Machine-learning estimates, not calculations

ML-predicted r2SCAN+rVV10 predicts that the TbZn(100) [Pm-3m]/K2PtS2(001) [Immm] interface (remark: this method failed a lab check: work of separation) has an ideal work of separation of 1.17 J/m2. ML-predicted r2SCAN+rVV10 gives the CuSe2(010) [Pnnm]/PdHg(101) [P4/mmm] interface an ideal work of separation of 1.15 J/m2. ML-predicted r2SCAN+rVV10 gives the FeCo(110) [Pm-3m]/Cu2MgSiS4(010) [Pmn21] interface (remark: this method failed a lab check: work of separation) an ideal work of separation of 1.58 J/m2. ML-predicted r2SCAN+rVV10 gives the Ta(111) [Im-3m]/PtO2(010) [Pnnm] interface (remark: this method failed a lab check: work of separation) an ideal work of separation of 6.5 J/m2.